Neither calculated nor measured, every value below is a machine-learned model's estimate of what the named method would find. Some random noise has been added.

ML-predicted r²SCAN predicts the relaxed work of separation (cost per unit area of detaching the film, with the impurity on the more favourable face) for Li (110) bonded to ZnO (101̄0) with 5.0 atoms of F per square nanometre in between (remark: not checked against measurements) to be 1.6 J/m2.
In ML-predicted HSE06, the Eb (neutral defects, isolated defects minus complex) associated with a strontium–hafnium defect pair (Sr(Ge)–Hfᵢ) in zinc-blende SiGe (ordered alloy structure) is 2.9 eV.
What does ML-predicted r2SCAN+rVV10 give for the relaxed adhesion energy (work per area to split the interface, minimized over which surface keeps the impurity) of Au (001) in contact with V-terminated VB₂ (0001) across an interface containing Al impurities at 6.5e14 cm⁻² (remark: this method has passed no lab check, and failed one on pairs that react)? about 3.6 J/m2.
In this work, the neutral-state binding energy for an extra B atom on the monolayer in the first coordination shell of a single N atom replacing Mo in ML MoTe₂ at the ML-predicted HSE06 level is 2.6 eV.
Modelling an interface holding C at an areal density of 13.1 nm^-2 between Cd (0001) and HfC (001) (remark: this method has passed no lab check, and failed one on pairs that react) with ML-predicted r2SCAN+rVV10, one finds that the work of adhesion (energy per area to part the interface into relaxed surfaces, leaving the impurity where the energy is lower) is 1.16 J/m2.
In ML-predicted r²SCAN, the interfacial work of separation associated with Ta₂C (0001) coated with Nb (110), with C at an areal density of 3.0 nm^-2 at the boundary (remark: not checked against measurements) is about 5.2 J/m2.
Modelling Al on Ge's site next to interstitial Hf in zinc-blende SiGe (F-43m, an ordered alloy) with ML-predicted HSE06, one finds that the E_bind for neutral pair from neutral constituents (isolated defects minus complex) is 2.1 eV.
ML-predicted HSE06 | a complex of Zn on a lattice site and the Ag interstitial in Si | E$_{b}$ (neutral pair from neutral constituents, energy cost of separating the pair) | 2.0 eV
In this work, the segregation energy (best interface site versus semiconductor bulk, negative values favour pile-up) for substitutional S at the interface between Ga₀.₉Al₀.₁O₁.₅ and Si (001) (remark: an idealized interface; a learned potential made the glass) at the ML-predicted r²SCAN level is -1.6 eV.
